A machine-learned model estimated all of the following values to approximate the stated functional; they are not calculations or measurements. Some random noise has been added.

In the case of a Fe_Si-Sb_Si pair in beta-Si3N4, the association energy (neutral pair from neutral constituents, positive if bound) from ML-predicted HSE06 is about 4.84 eV.
[ML-predicted HSE06] The binding energy for neutral pair from neutral constituents (isolated defects minus complex) for a nearest-neighbor $\mathrm{Ti_{Si}}$–$\mathrm{Mo_{i}}$ pair in zircon-type HfSiO$_4$ is 1.7 eV.
Entry for C on O's site next to F on O's site in alpha-quartz GeO2 (P3121): ML-predicted HSE06 complex binding energy for neutral defects (isolated defects minus complex) = 3.1 eV.
For the chlorine–zinc complex (Cl_{i}–Zn_{Ca}) in CaF2 (Fm-3m), the pairing energy for neutral defects (positive = bound) at the ML-predicted HSE06 level of theory is about 2.4 eV.
For the binding energy (positive if they attract) (between neutral defects) of the As_O–S_O pair in cubic In2O3, ML-predicted HSE06 yields 0.60 eV.
With ML-predicted HSE06, the binding energy of the complex for neutral pair from neutral constituents (energy cost of separating the pair) for a Zn interstitial paired with Cr on the La site (Zn(i)–Cr(La)) in A-lanthanum sesquioxide is 2.2 eV.
In this work, the E_bind (positive if bound) for neutral pair from neutral constituents for P_{C}-Sc_{C} in diamond (C) at the ML-predicted HSE06 level is 4.04 eV.
As for the F interstitial adjacent to a Co atom occupying a Cu lattice site in cuprite Cu2O, the binding energy E_b (positive if bound) for neutral pair from neutral constituents with ML-predicted HSE06 comes out at 2.2 eV.
Entry for a Ru_{i}-As_{Se} pair in zinc selenide: ML-predicted HSE06 binding energy (positive = bound) for neutral pair from neutral constituents = 2.54 eV.
